Surrogate-model predictions

{"formula": "monoclinic HfO2", "sg": "P21/c", "case": "Ba on Hf's site next to P on Hf's site", "xc": "ML-HSE06", "remark": "shallow levels aren't counted", "transition level above valence band (-3/-5) [eV]": 5.56}
{"formula": "β-silicon carbide", "case": "complex of B replacing Si and the vanadium interstitial", "xc": "estimated HSE06", "remark": "shallow levels aren't counted", "transition level above valence band (+2/+1) [eV]": 1.27}
{"formula": "rutile germanium oxide", "sg": "P4_2/mnm, tetragonal", "case": "complex of P replacing Ge and the Cr interstitial (P_Ge–Cr_i)", "xc": "surrogate HSE06", "remark": "shallow levels aren't counted", "transition level above valence band (+1/0) [eV]": 3.47}
{"formula": "wurtzite AlN", "sg": "P63mc", "case": "C on Al's site next to interstitial Co", "xc": "ML-estimated HSE06", "remark": "shallow levels aren't counted", "transition level above valence band (-2/-3) [eV]": 5.36}